formula & symmetry & method & estimated band gap [eV] \\
\hline
Bi9Al3As4O28 & C2/m & ML-r2SCAN & 2.79 \\